Crystal & Functional & Remark & ρ [g/cc] \\
\hline
non-crystalline SiO$_{2}$–La$_{2}$O$_{3}$–HfO$_{2}$ (79.1 mol% SiO$_{2}$, 9.9 mol% La$_{2}$O$_{3}$, 11 mol% HfO$_{2}$) & ML-r²SCAN+rVV10 & a learned potential made the glass & 3.71 \\
amorphous As66Ba34 oxide & ML-r²SCAN+rVV10 & a learned potential made the glass & 4.71 \\
non-crystalline SiO$_{2}$–GeO$_{2}$–ZnO (59 mol% SiO$_{2}$, 25 mol% GeO$_{2}$, 16 mol% ZnO) & ML-r²SCAN+rVV10 & a learned potential made the glass & 2.95 \\
non-crystalline Ge$_{29}$Sb$_{26}$Te$_{45}$ (at.%) & ML-r²SCAN+rVV10 & a learned potential made the glass & 5.72 \\
amorphous Ta50Ba26Hf24 oxide & ML-r²SCAN+rVV10 & a learned potential made the glass & 7.44 \\
non-crystalline Ta$_{78}$Mo$_{13}$H$_{9}$ (at.%) & ML-r²SCAN & a learned potential made the glass & 15.02 \\
a-Al-Si-B-O-N (cation ratio Al:Si:B = 60:26:14, N/(N+O) = 0.23) & ML-r²SCAN+rVV10 & a learned potential made the glass & 2.84 \\
a-Ni$_{50}$Nb$_{45}$Mo$_{5}$ (at.%) & ML-r²SCAN & a learned potential made the glass & 8.86 \\
non-crystalline ZnO–SnO$_{2}$–ZrO$_{2}$ (61 mol% ZnO, 20 mol% SnO$_{2}$, 19 mol% ZrO$_{2}$) & ML-r²SCAN+rVV10 & a learned potential made the glass & 5.85 \\
non-crystalline HfO$_{2}$–Y$_{2}$O$_{3}$–Ta$_{2}$O$_{5}$ (80.2 mol% HfO$_{2}$, 15 mol% Y$_{2}$O$_{3}$, 4.8 mol% Ta$_{2}$O$_{5}$) & ML-r²SCAN+rVV10 & a learned potential made the glass & 8.41 \\
amorphous Fe66B18Nb8Al8 & ML-r²SCAN & a learned potential made the glass & 7.08 \\
non-crystalline Sb$_{33}$Te$_{43}$Se$_{24}$ (at.%) & ML-r²SCAN+rVV10 & a learned potential made the glass & 5.64 \\
non-crystalline Hf$_{0.7}$Al$_{0.19}$Sc$_{0.11}$O$_{1.42}$N$_{0.29}$ & ML-r²SCAN+rVV10 & a learned potential made the glass & 8.18 \\
amorphous Hf63Si25Al12 oxide & ML-r²SCAN+rVV10 & a learned potential made the glass & 6.97 \\
amorphous Co76B11Ti13 & ML-r²SCAN & a learned potential made the glass & 7.95 \\
amorphous Al47Hf27La23Ge3 oxide & ML-r²SCAN+rVV10 & a learned potential made the glass & 5.92 \\
a-Ti$_{42}$Ta$_{32}$Zr$_{26}$ (at.%) & ML-r²SCAN & a learned potential made the glass & 8.74 \\
non-crystalline TiO$_{2}$–SiO$_{2}$–Bi$_{2}$O$_{3}$–Nb$_{2}$O$_{5}$ (74 mol% TiO$_{2}$, 15.5 mol% SiO$_{2}$, 6.1 mol% Bi$_{2}$O$_{3}$, 4.4 mol% Nb$_{2}$O$_{5}$) & ML-r²SCAN+rVV10 & a learned potential made the glass & 4.38 \\
non-crystalline As$_{7}$Sb$_{15}$Te$_{64}$S$_{14}$ (at.%) & ML-r²SCAN+rVV10 & a learned potential made the glass & 5.41 \\
non-crystalline Ga$_{26}$Ge$_{18}$Te$_{51}$Se$_{5}$ (at.%) & ML-r²SCAN+rVV10 & a learned potential made the glass & 5.31 \\
a-Zr$_{49}$Ir$_{21}$Si$_{5}$B$_{25}$ (at.%) & ML-r²SCAN & a learned potential made the glass & 8.95 \\
amorphous Ga47Na20Ag18Mg15 oxide & ML-r²SCAN+rVV10 & a learned potential made the glass & 4.81 \\
non-crystalline Zn$_{26}$Cr$_{24}$Mg$_{20}$N$_{30}$ (at.%) & ML-r²SCAN & a learned potential made the glass & 4.53 \\
amorphous Ta68Ge32 oxide & ML-r²SCAN+rVV10 & a learned potential made the glass & 6.40 \\